However they are worded, all statements below give machine-learned estimates of the named method's results, not calculations or measurements. Some random noise has been added.

In ML-predicted HSE06, the defect-pair binding energy associated with germanium with a substitutional Ga atom sitting right next to the Zn_Ge substitutional defect (remark: all defects neutral) is 0.3 eV.
For the minimum segregation energy (interface minus semiconductor interior, at the most favourable site) of the Os/Ge(110) interface with a single Se atom replacing Ge (remark: an idealized interface), ML-predicted r2SCAN yields -2.16 eV.
Result for a film of In(101) on BaWO4(001) (scheelite structure) with 3.7 atoms of S per square nanometre at the interface (remark: not checked against measurements), ML-predicted r2SCAN level, relaxed film-substrate work of separation: about 0.4 J/m².
Note on the Cu(001)-on-Ta-ended TaB2(0001) (aluminium diboride structure) interface carrying 13.6 atoms of Al per square nanometre (remark: this method has passed no lab check, and failed one on pairs that react): relaxed work of separation (impurity left on the energetically preferred surface) with ML-predicted r2SCAN+rVV10 is about 4.1 J/m².
The ML-predicted HSE06 value of the defect binding energy (pair and separate parts all uncharged, positive means bound) for the Mn interstitial and an extra C atom between lattice sites in adjacent positions in the θ-Al2O3 lattice is about 4.4 eV.
